Calculated results with some random noise added

Crystal & Space group & Case & Functional & Remark & Result \\
\hline
monoclinic HfO$_2$ & P2$_1$/c & complex of N replacing O and Ta replacing Hf (N$_\text{O}$–Ta$_\text{Hf}$) & approximate HSE06 & N_O–Ta_Hf(+6) has rearranged away from the named sites; N_O–Ta_Hf(+6) may not be converged; N_O(+5) may not be converged & binding energy (positive if they attract) (N_O(+5) + Ta_Hf(+1) → N_O–Ta_Hf(+6)) -1.14 eV \\
β-Ga$_2$O$_3$ & C2/m & complex of Li replacing Ga and Sn replacing Ga (Li$_\text{Ga}$–Sn$_\text{Ga}$) & approximate HSE06 & - & binding energy (positive if they attract) (Fermi level at mid-gap) 1.21 eV \\
3C-SiC & F-43m & complex of B replacing Si and a C-site vacancy (B$_\text{Si}$–V$_\text{C}$) & approximate HSE06 & - & binding energy (positive if they attract) (between neutral defects) 3.59 eV \\
gallium arsenide (GaAs) & - & complex of an As antisite on the Ga site and C replacing As (As$_\text{Ga}$–C$_\text{As}$) & approximate HSE06 & - & binding energy (positive if they attract) (As_Ga(+1) + C_As(-1) → As_Ga–C_As(0)) 0.46 eV \\